Estimates for ideal, clean interfaces

[ML-r²SCAN+rVV10] TiAl3(001) on a hexagonal GaN(11-20) substrate (remark: this method failed a lab check: work of separation): work of separation = 3 J/m²